To the reader: each result here is what a machine-learned model estimates the named functional would give, not a calculation or measurement. Some random noise has been added.

With ML-predicted r2SCAN, the relaxed work of separation (cost per unit area of detaching the film, with the impurity on the more favourable face) for Cu3Au(111) deposited over Mn at a dose of 1.2e15 cm^-2 on rock salt-type SrO(001) (remark: not checked against measurements) is 1.5 J/m2.
For a film of Ag(111) on Si2N2O(010) (sinoite structure) with Cr at 2/3 monolayer coverage at the interface (remark: this method failed its lab check), we find the ML-predicted r2SCAN+rVV10 relaxed interfacial work of separation to be about 2.0 J/m2.
Modelling Hf(0001) on rock salt-type LiCl(001) with S impurities at 3.1e14 cm⁻² between them (remark: this method failed a lab check: a work of adhesion's change between two substrates) with ML-predicted r2SCAN+rVV10, one finds that the separation energy per unit area (after relaxation, impurity kept on the side that minimizes the energy) is about 0.17 J/m2.
For Mo(110) deposited over a sheet density of 1.1e15 Ti atoms per cm² on B-ended aluminium diboride-type TiB2(0001) (remark: not checked against measurements), ML-predicted r2SCAN gives the impurity-modified work of separation as about 5.0 J/m2.
Question: For an interface holding an amount of B equivalent to 0.17 ML between TiAl(101) and TaB(111) (CrB structure) (remark: this method has passed no lab check, and failed one on pairs that react), what is the interfacial work of separation in ML-predicted r2SCAN+rVV10? Answer: 4.2 J/m².
Evaluating the work of separation (relaxed, with the impurity staying on whichever surface gives the lower energy) for In(101) on fluorite-type BaF2(111) with 6.1 Al atoms per square nanometre where the two meet (remark: this method failed a lab check: a work of adhesion's change between two substrates) with ML-predicted r2SCAN+rVV10 gives about 0.6 J/m².
What does ML-predicted r2SCAN+rVV10 give for the relaxed work of separation (cost per unit area of detaching the film, with the impurity on the more favourable face) of the Ag(111)/OsO2(101) (rutile structure) stack with a sheet density of 1.2e15 Al atoms per cm² between the layers (remark: this method has passed no lab check, and failed one on pairs that react)? about 2.7 J/m2.
